Estimates, from a fitted model

ML-estimated lattice parameter a [ångströms]:
MgTl2SiTe4 (I-42m) | 8.49
rhombohedral La1.188In0.012Sr2.7RuO7.31 (No. 166) | 6.130
cubic SnSr3F8 (No. 225) | 6.53
hexagonal MgSb (No. 194) | 5.360
tetragonal Hg3InSe4Cl (No. 140) | 8.61
cubic EuMg3Mn4O12 (No. 204) | 8.09
tetragonal SrAl4Si2Rh (No. 123) | 4.354